Every entry in this file is a machine-learned estimate of what the listed functional would return, not a calculated or measured result. Some random noise has been added.

Checked the ML-estimated r2SCAN+rVV10 relaxed separation energy per unit area for Pd(111) in contact with MoB₂(101̄4) (rhombohedral MoB₂ structure) across an interface containing 1.4 C atoms per square nanometre (remark: this method has passed no lab check, and failed one on pairs that react) and got 3.5 J/m².
For the Bi(0001)-on-ThO₂(111) (fluorite structure) interface carrying N at a dose of 5.8e14 cm^-2 (remark: this method failed a lab check: a work of adhesion's change between two substrates), the relaxed separation work (lower of the values for leaving the impurity on the film or on the substrate) at the ML-estimated r2SCAN+rVV10 level of theory is 0.3 J/m².
Within the ML-estimated DFT (r2SCAN) approximation, the segregation energy (energy change on moving the dopant from inside the semiconductor to its most stable interface site) for an extra Ag atom between lattice sites at the interface of Si(110) with an overlayer of Ti₂AlN (MAX phase) (remark: an idealized interface) takes the value about -2.7 eV.
ML-estimated DFT (r2SCAN) minimum segregation energy (interface minus semiconductor interior, at the most favourable site) for one Ag atom in an interstitial position at the a-Y₀.₈Ta₀.₂O₁.₇/SiGe₃(001) interface (remark: an idealized interface; a learned potential made the glass): -0.83 eV.
Here the binding energy (positive if they attract) (between neutral defects) for the Ta–La complex (Ta_Zn–La_Zn) in ZnO is given by ML-estimated hybrid DFT (HSE06) as about 0.0 eV.
At the ML-estimated hybrid DFT (HSE06) level, the pairing energy for neutral pair from neutral constituents (positive = bound) for N on C's site next to interstitial Pt in 3C-SiC (F-43m) is 1.84 eV.
We consider an interstitial H atom at the interface that Si(111) forms with NbNi₃ (relaxed from COD 1522733) (remark: an idealized interface), for which the ML-estimated DFT (r2SCAN) segregation energy is -0.9 eV.
For the relaxed separation work (lower of the values for leaving the impurity on the film or on the substrate) for La₂O₃(0001) (A-type sesquioxide structure) coated with Nb(110), with an amount of Mn equivalent to 1/4 ML at the boundary (remark: not checked against measurements), the ML-estimated DFT (r2SCAN) value is 1.8 J/m².
The ML-estimated hybrid DFT (HSE06) result for the pairing energy (positive if bound) for neutral pair from neutral constituents of the Pd–Co complex (Pd$_{\mathrm{Si}}$–Co$_{\mathrm{Ge}}$) in zinc-blende SiGe (F$\bar{4}$3m, no. 216, an ordered alloy) is 0.2 eV.
